A fitted model's guesses for materials that may not exist (not first-principles results):

When R-3m NaLuS2(10-14) on Pm-3m ScF3(100) is calculated with ML-r2SCAN+rVV10 with HSE06 band edges, the VBO (NaLuS2 relative to ScF3) is 5.10 eV.
When Au(111)/V2O5(001) (shcherbinaite type) is calculated with ML-r2SCAN+rVV10 (remark: this method failed a lab check), the work of separation (WoS) is 0.48 J m⁻².
When the Sn(Al) defect in AgMg2AlSe4 (I-42m) is calculated with ML-r2SCAN+rVV10 with HSE06 band edges (remark: further charges may be stable), the (+1/0) charge transition level above the VBM is 1.94 eV.
We ran an ML model of a dielectric-dependent hybrid + SOC on the junction between BiScO3 and PbTiO3 (substrate: SrHf0.75Ti0.25O3(001)) (remark: this method failed a lab check) and found that its CBO (PbTiO3 relative to BiScO3) is -0.81 eV.
When LaOF(100) (P4/nmm) on top of KErS2(0001) (R-3m) is calculated with ML-r2SCAN+rVV10 with HSE06 band edges (remark: 4f levels left out), the VBO (LaOF relative to KErS2) is -1.78 eV.
When RbLiSnF6 (P312) is calculated with ML-HSE06, the predicted E_gap is 7.96 eV.
We ran ML-r2SCAN and r2SCAN+rVV10 on YAl5Zn2Se5S6 (P41) and found that its ion-clamped dielectric constant is 5.16.
When amorphous TiO2–ZrO2 (53 mol% TiO2, 47 mol% ZrO2) is calculated with ML-r2SCAN+rVV10 (remark: a learned potential made the glass), the tensile modulus is 132 GPa.
We ran ML-r2SCAN+rVV10 with HSE06 band edges on Cu2ZnSiS4(010) (Pmn21) on top of GaAs(111)A (F-43m), lattice match 2 and found that its VBO (Cu2ZnSiS4 relative to GaAs) is -1.14 eV.
We ran ML-r2SCAN on a (101)-oriented Bi2AlBTe4 surface (I-4) and found that its specific surface energy is 0.14 J m⁻².
When Rb6HgO2 (P-31m) is calculated with ML-r2SCAN+rVV10, the plasma frequency is 1.16 eV.
We ran ML-HSE06 on amorphous (SiO2)0.584(Y2O3)0.199(MgO)0.174(La2O3)0.043 (remark: a learned potential made the glass) and found that its predicted band gap E_g including band-tail states is 5.68 eV.
We ran ML-r2SCAN on the neutral V(N) defect in Sb13Zn11N12 (P1) (N-rich conditions) and found that its energy of formation is 0.46 eV.
When Ba3Ru2O9 (C2/c) is calculated with ML-r2SCAN+U, the predicted E_gap is 0.59 eV.
When crystalline AlIr on amorphous ZrO2 is calculated with ML-r2SCAN (remark: a learned potential made the glass), the unrelaxed work of separation is 2.95 J m⁻².
We ran ML-r2SCAN+rVV10 with HSE06 band edges on Cu3TaS4(100) (P-43m) on top of TiO2(100) (P42/mnm) and found that its VBO (Cu3TaS4 relative to TiO2) is 2.34 eV.
When the (101) surface of LaNi2CSb (P4/nmm) is calculated with ML-RPBE, the hydrogen adsorption energy calculated with the RPBE functional is -0.46 eV.
We ran ML-RPBE on a (001)-oriented TmNi2Sb2 surface (P4/nmm) and found that its energy of adsorption of CO (GGA-RPBE) is -1.10 eV.
We ran ML-r2SCAN with HSE06 band edges on CoSb on 4H-SiC(0001) (remark: this method failed a lab check) and found that its Schottky barrier height for electrons is 1.10 eV.
When Y5PtV4 (I4/mmm) is calculated with ML-r2SCAN, the heat of formation is -0.15 eV/atom.
When Ru(0001)/Ta2O5(100) (B-type pentoxide type) is calculated with ML-r2SCAN+rVV10 with HSE06 band edges, the Schottky barrier height for electrons is 1.21 eV.
We ran ML-r2SCAN on HfN on CdSe(10-10) and found that its specific interfacial energy is 0.63 J m⁻².
When Ho2HgO4 (C2/m) is calculated with ML-r2SCAN, the shear elastic modulus is 52 GPa.
We ran ML-r2SCAN+U on Rb2TlAlF6 (Fm-3m) and found that its effective mass of a hole (m*_h) is 2.12 m_0.